Machine-learning estimates, not calculations

[surrogate r²SCAN+rVV10] cubic InAs(110) with a cubic PrN(100) overlayer: work of separation per unit area = 0.64 J m-2